crystal & symmetry & method & birefringence at 589 nm \\
\hline
RbAgUTe3 & Cmcm & ML-r2SCAN+rVV10 shifted to the HSE06 gap & 0.67 \\